{"formula": "MgPd2Tl", "sg": "Fm-3m", "case": "(311) surface", "xc": "ML-r2SCAN", "surface energy [J/m²]": 1.05}
{"formula": "NdMoN3", "sg": "No. 33", "case": "(010) slab", "xc": "ML-r2SCAN", "surface energy [J/m²]": 1.31}
{"formula": "CoZr3S6", "sg": "P21/m", "case": "(001) surface", "xc": "ML-r2SCAN", "surface energy [J/m²]": 0.50}
{"formula": "KAu7(F2)8", "sg": "No. 1", "case": "(100) slab", "xc": "ML-r2SCAN", "surface energy [J/m²]": 0.19}
{"formula": "TiCoZnSb2", "sg": "No. 39", "case": "(110) slab", "xc": "ML-r²SCAN+rVV10", "surface energy [J/m²]": 1.05}
{"formula": "Pb2ScVO6", "sg": "No. 46", "case": "(011) slab", "xc": "ML-r²SCAN+U", "surface energy [J/m²]": 0.72}
{"formula": "Ta6CN2", "sg": "No. 58", "case": "(101) slab", "xc": "ML-r2SCAN", "surface energy [J/m²]": 3.07}
{"formula": "HfZrO4", "sg": "P-4m2", "case": "(113) surface", "xc": "ML-r²SCAN+rVV10", "surface energy [J/m²]": 1.63}
{"formula": "Ag3CaAl2", "sg": "No. 187", "case": "(10-11) slab", "xc": "ML-r2SCAN", "surface energy [J/m²]": 0.98}
{"formula": "W4Rh", "sg": "No. 87", "case": "(001) slab", "xc": "ML-r2SCAN", "surface energy [J/m²]": 3.17}
{"formula": "Ba2InRuO6", "sg": "No. 164", "case": "(01-13) slab", "xc": "ML-r2SCAN", "surface energy [J/m²]": 1.13}
{"formula": "Ba2PdCr", "sg": "No. 164", "case": "(20-21) slab", "xc": "ML-r2SCAN", "surface energy [J/m²]": 0.43}
{"formula": "LaIr", "sg": "Pnma", "case": "(201) surface", "xc": "ML-r2SCAN", "surface energy [J/m²]": 1.06}
{"formula": "KNb3Cu2O4", "sg": "No. 146", "case": "(01-18) slab", "xc": "ML-r2SCAN", "surface energy [J/m²]": 0.90}
{"formula": "Ti2SiO6", "sg": "No. 162", "case": "(0001) slab", "xc": "ML-r2SCAN", "surface energy [J/m²]": 0.87}
{"formula": "LaRhZn", "sg": "No. 74", "case": "(001) slab", "xc": "ML-r2SCAN", "surface energy [J/m²]": 1.07}
{"formula": "Na2AlBO4", "sg": "No. 14", "case": "(100) slab", "xc": "ML-r2SCAN", "surface energy [J/m²]": 0.85}
{"formula": "Mn2Al10In5Ga3Pd4", "sg": "No. 140", "case": "(110) slab", "xc": "ML-r2SCAN", "surface energy [J/m²]": 1.00}
{"formula": "WRhIr2", "sg": "No. 38", "case": "(102) slab", "xc": "ML-r2SCAN", "surface energy [J/m²]": 3.05}
{"formula": "Gd2O3", "sg": "Pnma", "case": "(010) surface", "xc": "ML-r2SCAN", "surface energy [J/m²]": 1.10}
{"formula": "Sr4Zr5O15", "sg": "No. 83", "case": "(001) slab", "xc": "ML-r2SCAN", "surface energy [J/m²]": 1.20}
{"formula": "CsKLa2Ta4O14", "sg": "No. 2", "case": "(001) slab", "xc": "ML-r2SCAN", "surface energy [J/m²]": 0.17}
{"formula": "SnGeSbIrSe3", "sg": "C2/m", "case": "(31-2) surface", "xc": "ML-r²SCAN+rVV10", "surface energy [J/m²]": 0.78}
{"formula": "C7H10CuO10", "sg": "No. 2", "case": "(-131) slab", "xc": "ML-r²SCAN+rVV10", "surface energy [J/m²]": 0.29}
{"formula": "As15Se2S16Br15", "sg": "P1", "case": "(01-1) surface", "xc": "ML-r²SCAN+rVV10", "surface energy [J/m²]": 0.19}
{"formula": "Au2Ru3", "sg": "No. 139", "case": "(332) slab", "xc": "ML-r2SCAN", "surface energy [J/m²]": 1.57}
{"formula": "Sm(IO3)3", "sg": "P21/c", "case": "(100) surface", "xc": "ML-r2SCAN", "surface energy [J/m²]": 0.41}
{"formula": "NbRh3Ga2", "sg": "No. 123", "case": "(001) slab", "xc": "ML-r2SCAN", "surface energy [J/m²]": 2.08}
{"formula": "CuPtVS2", "sg": "No. 62", "case": "(011) slab", "xc": "ML-r²SCAN+rVV10", "surface energy [J/m²]": 0.88}
{"formula": "Y4Sb3", "sg": "I-43d", "case": "(111) surface", "xc": "ML-r2SCAN", "surface energy [J/m²]": 1.02}
{"formula": "LaScGa2", "sg": "No. 123", "case": "(101) slab", "xc": "ML-r2SCAN", "surface energy [J/m²]": 1.08}
{"formula": "C54 RuAl2", "case": "(311) slab", "xc": "ML-r2SCAN", "surface energy [J/m²]": 2.15}